# Estimates from a network trained on simulations

[ML-r2SCAN+rVV10] HgSb2I6 (P-31m): electron effective mass = 0.4 m_e
[ML-r2SCAN+rVV10] tetragonal InBa2SbSe5 (No. 115): electron effective mass = 0.3 m_e
[ML-r2SCAN+U] trigonal W2CrO6 (No. 143): electron effective mass = 2.5 m_e
[ML-r2SCAN+rVV10] tetragonal SnCs2TeS4 (No. 140): electron effective mass = 0.6 m_e